Surrogate-model predictions

| compound | symmetry | system | functional | remark | result |
|---|---|---|---|---|---|
| 2H-AlN | - | silicon atom occupying a nitrogen lattice site paired with a selenium atom occupying a nitrogen lattice site | estimated DFT-HSE06 | - | Eb (positive if bound) for neutral pair from neutral constituents 3.44 eV |
| monoclinic HfO2 | P21/c | lithium at an interstitial site paired with a silver atom occupying a hafnium lattice site | ML-DFT-HSE06 | - | Eb (positive if bound) for neutral pair from neutral constituents 5.46 eV |
| alpha-quartz SiO2 | P3221 | Sr on Si's site next to Zn on Si's site | ML-predicted DFT-HSE06 | shallow levels aren't counted | ε(3−/2−) − Ev 4.38 eV |
| wurtzite GaN | P63mc | Cl on N's site next to P on N's site | ML-DFT-HSE06 | - | Eb (positive if bound) for Cl_N^0 + P_N^0 ⇌ (Cl_N-P_N)^0 0.1 eV |
| HfZrO4 | Pc | interstitial Li next to interstitial N, an ordered alloy | ML-predicted DFT-HSE06 | shallow levels aren't counted | Ec − ε(3+/4+) 4.39 eV |
| wurtzite ZnO | P63mc | zirconium atom occupying a zinc lattice site paired with a carbon atom occupying an oxygen lattice site | estimated DFT-HSE06 | shallow levels aren't counted | donor ionization energy (0/+) 0.04 eV |
| h-BN | P63/mmc | W on B's site next to interstitial H | ML-estimated DFT-HSE06 | - | Eb (positive if bound) for W_B^0 + H_i^- ⇌ (W_B-H_i)^- 1.52 eV |
| theta-Al2O3 | - | aluminum divacancy | estimated DFT-HSE06 | - | Eb (positive if bound) for neutral pair from neutral constituents 1.12 eV |
| 4H-SiC | - | platinum atom occupying a silicon lattice site paired with an aluminum atom occupying a silicon lattice site | ML-predicted DFT-HSE06 | shallow levels aren't counted | ε(0/+) − Ev 0.33 eV |
| Ge-I | - | fluorine at an interstitial site paired with a substitutional vanadium impurity | ML-predicted DFT-HSE06 | - | Eb (positive if bound) for neutral pair from neutral constituents 1.59 eV |
| monoclinic ZrO2 | P21/c | silicon atom occupying a zirconium lattice site paired with a barium atom occupying a zirconium lattice site | ML-predicted DFT-HSE06 | shallow levels aren't counted | ε(2−/0) − Ev 1.89 eV |
| A-type La2O3 | - | boron atom occupying a lanthanum lattice site paired with an arsenic atom occupying an oxygen lattice site | surrogate DFT-HSE06 | shallow levels aren't counted | ε(0/+) − Ev 2.66 eV |